- MoMn/a-HfSiO$_{4}$: ML-r²SCAN (remark: a learned potential made the glass; this method failed a lab check) Φ$_{m}$,eff 4.2 eV